# Learned estimates of DFT results for known or invented materials

compound	method	remark	result
Ga0.75In0.25Sb/Mg0.8125Zn0.1875Se heterojunction (substrate: InP(001))	ML-HSE06 + SOC	this method failed a lab check	E_c(Zn0.1875Mg0.8125Se) - E_c(In0.25Ga0.75Sb) 0.17 eV
AlP/Ga0.9375In0.0625As heterojunction (substrate: InP(001))	ML-HSE06 + SOC	this method failed a lab check	E_c(In0.0625Ga0.9375As) - E_c(AlP) -0.07 eV
AlSb0.75As0.25/Al0.25In0.75P heterojunction (substrate: InAs(001))	ML-HSE06 + SOC	this method failed a lab check	E_c(In0.75Al0.25P) - E_c(AlAs0.25Sb0.75) -0.51 eV
In0.0625Al0.6875Ga0.25As/GaAs heterojunction (substrate: GaAs(001))	ML-HSE06 + SOC	this method failed a lab check	E_c(GaAs) - E_c(In0.0625Al0.6875Ga0.25As) -0.24 eV
In0.5Al0.0625Ga0.4375As/In0.9375Al0.0625As0.875P0.125 on In0.75Al0.25As(001)	ML-HSE06 + SOC	this method failed a lab check	E_c(In0.9375Al0.0625As0.875P0.125) - E_c(In0.5Al0.0625Ga0.4375As) -0.05 eV
InP/Al0.0625Ga0.9375Sb on InP(001)	ML-HSE06 + SOC	this method failed a lab check	E_c(Al0.0625Ga0.9375Sb) - E_c(InP) 0.55 eV
Zn0.75Mg0.25O/Zn0.9375Cd0.0625O heterojunction (substrate: Al0.1875Ga0.8125N(0001))	ML-HSE06 + SOC	this method failed a lab check	E_c(Cd0.0625Zn0.9375O) - E_c(Mg0.25Zn0.75O) -0.52 eV
Ga0.125Al0.875Sb/InSb0.125As0.875 heterojunction (substrate: GaSb(001))	ML-HSE06 + SOC	this method failed a lab check	E_c(InAs0.875Sb0.125) - E_c(Al0.875Ga0.125Sb) -1.39 eV
In0.375Ga0.625As0.375P0.625/Ge heterojunction (substrate: Ge(110))	ML-HSE06 + SOC	this method failed a lab check	E_c(Ge) - E_c(In0.375Ga0.625As0.375P0.625) -0.08 eV
Si/Hg0.375Zn0.5Cd0.125S heterojunction (substrate: Ge(001))	ML-HSE06 + SOC	this method failed a lab check	E_c(Hg0.375Zn0.5Cd0.125S) - E_c(Si) 0.00 eV
Mg0.6875Hg0.3125Se/AlSb heterojunction (substrate: AlSb(001))	ML-HSE06 + SOC	this method failed a lab check	E_c(AlSb) - E_c(Hg0.3125Mg0.6875Se) 1.08 eV
In0.5625Al0.0625Ga0.375As/Al0.6875In0.3125P heterojunction (substrate: InP(001))	ML-HSE06 + SOC	this method failed a lab check	E_c(In0.3125Al0.6875P) - E_c(In0.5625Al0.0625Ga0.375As) 0.48 eV
GaSb/In0.6875Al0.25Ga0.0625As0.9375Sb0.0625 heterojunction (substrate: GaSb(001))	ML-HSE06 + SOC	this method failed a lab check	E_c(In0.6875Al0.25Ga0.0625As0.9375Sb0.0625) - E_c(GaSb) -0.61 eV
Zn0.5Hg0.5Te/Al0.125In0.875Sb heterojunction (substrate: In0.5625Al0.4375Sb(001))	ML-HSE06 + SOC	this method failed a lab check	E_c(In0.875Al0.125Sb) - E_c(Hg0.5Zn0.5Te) 0.09 eV
In0.5Ga0.5As0.75P0.25/AlSb0.5625As0.4375 heterojunction (substrate: InAs(001))	ML-HSE06 + SOC	this method failed a lab check	E_c(AlAs0.4375Sb0.5625) - E_c(In0.5Ga0.5As0.75P0.25) 0.88 eV
GaP0.75As0.25/AlP heterojunction (substrate: AlAs0.5625Sb0.4375(001))	ML-HSE06 + SOC	this method failed a lab check	E_c(AlP) - E_c(GaAs0.25P0.75) -0.18 eV
In0.3125Al0.5Ga0.1875As/Ga0.3125Al0.6875As heterojunction (substrate: GaP(001))	ML-HSE06 + SOC	this method failed a lab check	E_c(Al0.6875Ga0.3125As) - E_c(In0.3125Al0.5Ga0.1875As) -0.02 eV
Hg0.25Zn0.75S0.0625Te0.9375/In0.625Al0.0625Ga0.3125As heterojunction (substrate: GaSb(001))	ML-HSE06 + SOC	this method failed a lab check	E_c(In0.625Al0.0625Ga0.3125As) - E_c(Hg0.25Zn0.75S0.0625Te0.9375) -0.89 eV
Mg0.25Zn0.75Se/Ga0.5In0.5As heterojunction (substrate: Ge0.875Sn0.125(110))	ML-HSE06 + SOC	this method failed a lab check	E_c(In0.5Ga0.5As) - E_c(Zn0.75Mg0.25Se) -0.48 eV
In0.75Ga0.25As0.75Sb0.25/AlAs0.375Sb0.625 on GaSb(001)	ML-HSE06 + SOC	this method failed a lab check	E_c(AlAs0.375Sb0.625) - E_c(In0.75Ga0.25As0.75Sb0.25) 1.04 eV
Al0.0625Ga0.9375As0.0625Sb0.9375/In0.4375Al0.5625As0.5625Sb0.4375 heterojunction (substrate: In0.75Al0.25As(001))	ML-HSE06 + SOC	this method failed a lab check	E_c(In0.4375Al0.5625As0.5625Sb0.4375) - E_c(Al0.0625Ga0.9375As0.0625Sb0.9375) -0.05 eV
Zn0.375Mg0.625S0.5Te0.5/Ga0.5625Al0.4375As heterojunction (substrate: InP(110))	ML-HSE06 + SOC	this method failed a lab check	E_c(Al0.4375Ga0.5625As) - E_c(Zn0.375Mg0.625S0.5Te0.5) -0.49 eV
Ga0.75In0.25Sb/GaSb0.6875As0.3125 heterojunction (substrate: GaSb(001))	ML-HSE06 + SOC	this method failed a lab check	E_c(GaAs0.3125Sb0.6875) - E_c(In0.25Ga0.75Sb) -0.23 eV
In0.9375Al0.0625As0.9375Sb0.0625/In0.375Al0.625As0.8125Sb0.1875 heterojunction (substrate: In0.4375Ga0.5625Sb(001))	ML-HSE06 + SOC	this method failed a lab check	E_c(In0.375Al0.625As0.8125Sb0.1875) - E_c(In0.9375Al0.0625As0.9375Sb0.0625) 0.67 eV
ZnTe0.75Se0.25/Ga0.6875Al0.3125As heterojunction (substrate: ZnSe0.0625Te0.9375(001))	ML-HSE06 + SOC	this method failed a lab check	E_c(Al0.3125Ga0.6875As) - E_c(ZnSe0.25Te0.75) -0.64 eV
Ga/In0.5Al0.25Ga0.25P on In0.375Ga0.625As(001)	ML-HSE06 + SOC	this method failed a lab check	E_c(In0.5Al0.25Ga0.25P) - E_c(Ga) 0.43 eV
CdSe0.5625S0.4375/InSb0.0625As0.9375 heterojunction (substrate: CdS0.125Se0.875(110))	ML-HSE06 + SOC	this method failed a lab check	E_c(InAs0.9375Sb0.0625) - E_c(CdS0.4375Se0.5625) -0.27 eV
In0.5Al0.1875Ga0.3125As/In0.6875Ga0.3125P on In0.375Ga0.625As(001)	ML-HSE06 + SOC	this method failed a lab check	E_c(In0.6875Ga0.3125P) - E_c(In0.5Al0.1875Ga0.3125As) 0.19 eV
In0.5Ga0.5As0.1875P0.8125/Zn0.875Cd0.125Se0.9375Te0.0625 heterojunction (substrate: Zn0.625Cd0.375Se(001))	ML-HSE06 + SOC	this method failed a lab check	E_c(Zn0.875Cd0.125Se0.9375Te0.0625) - E_c(In0.5Ga0.5As0.1875P0.8125) 0.06 eV
In0.375Ga0.625P0.25Sb0.75/Al0.375Ga0.625As0.4375Sb0.5625 heterojunction (substrate: AlAs0.8125Sb0.1875(001))	ML-HSE06 + SOC	this method failed a lab check	E_c(Al0.375Ga0.625As0.4375Sb0.5625) - E_c(In0.375Ga0.625P0.25Sb0.75) 0.33 eV
In0.625Ga0.375As0.6875P0.3125/Ge heterojunction (substrate: Ge0.875Sn0.125(001))	ML-HSE06 + SOC	this method failed a lab check	E_c(Ge) - E_c(In0.625Ga0.375As0.6875P0.3125) 0.15 eV
InP/In0.1875Al0.625Ga0.1875As0.375Sb0.625 heterojunction (substrate: InP(001))	ML-HSE06 + SOC	this method failed a lab check	E_c(In0.1875Al0.625Ga0.1875As0.375Sb0.625) - E_c(InP) 0.72 eV